Within ML-r2SCAN, an ErAu2/AlAs (110) stack is found to have an interface energy of 0.57 J/m².
Within ML-r2SCAN, a ScP/CdZnTe2 (001) stack is found to have an interface energy of 0.47 J/m².
Within ML-r2SCAN, an AuZn/β-Ga2O3 (100) stack is found to have an interface energy of 0.90 J/m².
an Y3Si5/3C-SiC (100) stack was studied in ML-r2SCAN, where its interface energy equals 1.87 J/m².
a CuZn/AlN (0001) stack was studied in ML-r2SCAN, where its interface energy equals 1.94 J/m².
Within ML-r2SCAN, a ReO3/Ge (100) stack is found to have an interface energy of -0.41 J/m².
Within ML-r2SCAN, a ScIr2/InGaAs2 (110) stack is found to have an interface energy of 0.41 J/m².
a RhO2/SiGe (100) stack was studied in ML-r2SCAN, where its interface energy equals -5.04 J/m².
Within ML-r2SCAN, Fe on β-Ga2O3(001) is found to have an interface energy of 3.71 J/m².
NiSi2 on ZnTe(110) was studied in ML-r2SCAN, where its interface energy equals 1.06 J/m².
a Ni2P/diamond (110) stack was studied in ML-r2SCAN, where its interface energy equals 3.85 J/m².
Within ML-r2SCAN, a PtTe2/GaAs (100) stack is found to have an interface energy of 0.65 J/m².